A fitted model's guesses for materials that may not exist (not calculations).

ML-r2SCAN gives Rh<sub>2</sub>TaSbO<sub>8</sub> (Cmmm) a F<sub>vib</sub> including zero-point energy at 200 K of 65 meV atom⁻¹.
ML-r2SCAN predicts that BaTi<sub>5</sub> (Cmcm) has an interband ε<sub>2</sub> at 0.5 eV of 50.
ML-r2SCAN gives Li<sub>3</sub>Mg<sub>2</sub>ZrSc<sub>4</sub>Au<sub>3</sub> (Pc) a σ<sub>abs</sub>/V for a small spherical nanoparticle in water at λ = 400–700 nm of 22 μm²/μm³.
ML-r2SCAN predicts that Ir<sub>2</sub>O (P-3m1) has a longitudinal wave speed c<sub>L</sub> of 4.8 km s⁻¹.
ML-r2SCAN predicts that CsBa<sub>2</sub>PuO<sub>6</sub> (P2<sub>1</sub>/c) has an effective hole mass for density of states calculations of 6 m_e.
ML-r²SCAN+rVV10 with HSE06 band edges gives a film of rhombohedral In<sub>6</sub>WO<sub>12</sub> (12-3-1) on monoclinic SrSiO<sub>3</sub> (11-1) a conduction band offset ΔE<sub>c</sub> (positive if lower in SrSiO<sub>3</sub>) of -2.4 eV.
ML-r2SCAN gives Sc<sub>2</sub>NiPtC (P4/mmm) an elastic constant C<sub>11</sub> of 269 GPa.
ML-r²SCAN+rVV10 predicts that a cubic SrTe (100)/fcc Cu (100) junction, lattice match 3 has a minimum distance across the interface d<sub>min</sub> of 2.7 Å.
ML-r2SCAN gives YNi4Sb2 (P42/mnm) a smallest principal value of unscreened ħω_p of 2.5 eV.
ML-r2SCAN gives CoNi3Pd2Pt24Rh6 (P-6m2) a maximum plasma energy ħω_p of 5.1 eV.
ML-r2SCAN predicts that TiCr<sub>9</sub>Re<sub>2</sub>C<sub>6</sub> (Pmmm) has a solar absorptance of an opaque sample of 41 %.
ML-r2SCAN predicts that BaGe(BO<sub>3</sub>)<sub>2</sub> (R-3) has a hole polaron binding energy of 336 meV.